Estimated by a model fitted to DFT

crystal; space group; system; method; remark; result
InGaZnO₄; P2/m, No. 10; B_In-K_Ga complex, alloy with ordered site occupancy; surrogate hybrid DFT (HSE06); -; association energy (positive if bound) for B_In⁺ + K_Ga⁺ ⇌ (B_In–K_Ga)²⁺ 1.41 eV
4H-SiC; -; Ge_C-V_Si complex; ML-estimated hybrid DFT (HSE06); shallow levels aren't counted; transition level ε(-/2-) measured from the VBM 2.34 eV